Every entry in this file is a machine-learned estimate of what the listed functional would return, not a calculated or measured result. Some random noise has been added.

Applied to a pair made of a W-on-Si substitution and interstitial Ni in zinc-blende Si0.5Ge0.5 (ordered mixed crystal), surrogate DFT-HSE06 gives the pairing energy for neutral pair from neutral constituents (positive means attraction) as 1.5 eV.
Going by surrogate DFT-r2SCAN, the interface segregation energy (referenced to the dopant inside the semiconductor, negative if the best interface site attracts it) for a single Cl interstitial placed at the ScGe-on-SiGe (110) interface (remark: an idealized interface) should be -1.5 eV.
When B on Si's site next to La on Ge's site in zinc-blende SiGe (F-43m, an ordered alloy) is treated with surrogate DFT-HSE06, the binding energy of the complex (positive if bound) for neutral pair from neutral constituents is 0.8 eV.
As for substitutional Zr on the Si site neighboring substitutional C on the Si site (Zr_Si–C_Si) in zinc-blende SiGe (an ordered alloy), the binding energy of the complex (isolated defects minus complex) for neutral pair from neutral constituents with surrogate DFT-HSE06 comes out at 0.6 eV.
Using surrogate DFT-HSE06, we find that the attachment energy (one extra neutral interstitial joining a neutral cluster, positive if bound) for a monovacancy with two Mg substituted in its first shell in diamond cubic Si (Fd-3m) with the Ti_i defect attached is 1.92 eV.
For Sb occupying one Mo site immediately neighbouring an added Mo atom on top of the layer in ML MoTe2, the surrogate DFT-HSE06 neutral-state binding energy is about 2.60 eV.
Surrogate DFT-HSE06 predicts the binding energy Eb (neutral defects, positive if bound) for a Mo–Mg defect pair (MoGe–MgGe) in Ge to be 0.6 eV.
The table lists the surrogate DFT-r2SCAN relaxed adhesion energy (work per area to split the interface, minimized over which surface keeps the impurity) for Sb (0001) on CuAl2-structured W2B (101) with 9.9 atoms of F per square nanometre trapped beneath the film (remark: not checked against measurements) as 0.17 J/m².
In the surrogate DFT-r2SCAN description of interstitial B at the plane of contact between WN and Si (110) (remark: an idealized interface), the segregation energy (negative when the best interface site is more stable than a site inside the semiconductor) is -3.56 eV.
